Machine-learning estimates, not calculations

## polar orthorhombic HfO2, complex of lutetium on the hafnium site and tellurium on the oxygen site
ML-predicted HSE06 results
remark: shallow levels aren't counted
ε(+5/+3) above the valence band maximum: 0.98 eV

## Al2O3, vacancy-assisted C on O sites (with V_O) in the +2 charge state, corundum
ML-predicted r2SCAN results
migration barrier: 2.58 eV